Estimated by a model fitted to DFT

## 3C-SiC, Be atom occupying a Si site paired with a F interstitial
surrogate HSE06 results
Fermi-level-dependent binding energy at the valence band's top: 2.27 eV